Estimated by a model fitted to DFT

Compound; Functional; Interfacial work of separation [J m⁻²]
P63/mmc Zr3Al3C5(0001) on Pbcn W2C(101); ML-predicted r2SCAN+rVV10; 3.58
cubic LaP(100)/cubic HoN(100); ML-predicted r2SCAN+rVV10; 0.83